Approximate values: calculated results with some random noise added.

In this work, the transition level above valence band (+1/0) for Si on B's site next to a vacancy of B in cubic BAs (F-43m) at the approximate hybrid DFT (HSE06) level is about -0.22 eV.
Evaluating the transition level above valence band (-1/-3) for a vacancy of Hf next to interstitial Li in monoclinic HfO2 (P21/c) (remark: the atom fills the vacancy) with approximate hybrid DFT (HSE06) gives about 1.88 eV.
The value we adopt for the approximate PBE0 transition level above valence band (+4/+3) of a nearest-neighbor Vac_N–Hf_Al pair in wurtzite AlN (No. 186) (remark: Hf_Al–v_N(+4) may not be converged; at or just beyond a band edge in HSE06) is about 0.07 eV.
For P on Si's site next to interstitial H in α-quartz SiO2 (P3221) (remark: the host may rearrange around P_Si–H_i(-2)), the transition level above valence band (0/-2) at the approximate hybrid DFT (HSE06) level of theory is about 7.2 eV.
For a nearest-neighbor Vac_O–Sc_Hf pair in ordered Hf0.5Zr0.5O2 (No. 7, an ordered alloy), we find the approximate DFT (r2SCAN) transition level above valence band (0/-1) to be 3.8 eV.
The entry for a nearest-neighbor Vac_O–N_O pair in alpha-Al2O3 (No. 167) records the approximate PBE0 transition level above valence band (+4/+3) as about 0.9 eV.
Going by approximate DFT (r2SCAN), the transition level above valence band (0/-2) for Sb on Sn's site next to a vacancy of Sn in rutile SnO2 (P42/mnm) (remark: the host may rearrange around Sb_Sn–v_Sn(0); Sb_Sn–v_Sn can rearrange into a lower defect) should be 0.88 eV.
The table lists the approximate PBE0 transition level above valence band (0/-1) for Zn_Al in α-Al2O3 (No. 167) as about 1.54 eV.
For reference, the approximate hybrid DFT (HSE06) transition level above valence band (+2/+1) for a nearest-neighbor Cl_O–Ca_Ga pair in beta-Ga2O3 is about 0.45 eV.
Method: approximate DFT (r2SCAN); property: transition level above valence band (0/-1); structure: a nearest-neighbor Ti_Al–C_N pair in wurtzite AlN (No. 186); value: about 3.93 eV.
The entry for a nearest-neighbor La_Al–C_Al pair in α-Al2O3 (remark: C_Al–La_Al(-3) has rearranged away from the named sites) records the approximate hybrid DFT (HSE06) transition level above valence band (-2/-3) as 5.79 eV.
In the approximate DFT (r2SCAN) description of a nearest-neighbor Vac_Ga–W_In pair in ZnGaInO4 (No. 10, an ordered alloy) (remark: W_In–v_Ga(0) can rearrange into a lower defect; W_In–v_Ga can rearrange into a lower defect), the transition level above valence band (0/-1) is 2.3 eV.
We consider a nearest-neighbor La_Hf–F_O pair in o-HfO2 (No. 29), for which the approximate DFT (r2SCAN) transition level above valence band (+1/0) is about -0.58 eV.
Here the transition level above valence band (+6/+5) for a nearest-neighbor N_i–S_O pair in monoclinic HfO2 (No. 14) (remark: S_O–N_i(+6) may not be converged; S_O–N_i(+5) can rearrange into a lower defect; S_O–N_i(+5) may not be converged; S_O–N_i can rearrange into a lower defect; a level of S_O–N_i may be missing) is given by approximate PBE0 as about 1.1 eV.
Question: For La on Zr's site next to W on Hf's site in HfZrO4 (Pc, an ordered alloy) (remark: some electrons of La_Zr–W_Hf(-4) may be the host's own), what is the transition level above valence band (-3/-4) in approximate hybrid DFT (HSE06)? Answer: about 5.57 eV.
For a nearest-neighbor Si_Ga–Ge_Ga pair in beta-Ga2O3 (remark: at or just beyond a band edge in HSE06), the transition level above valence band (+2/0) at the approximate hybrid DFT (HSE06) level of theory is 4.15 eV.
What does approximate PBE0 give for the transition level above valence band (0/-2) of N on O's site next to N on O's site in Si2N2O (Cmc21)? about 3.37 eV.
For a nearest-neighbor P_Si–B_Si pair in sinoite (Si2N2O), the transition level above valence band (0/-2) at the approximate DFT (r2SCAN) level of theory is about 4.2 eV.
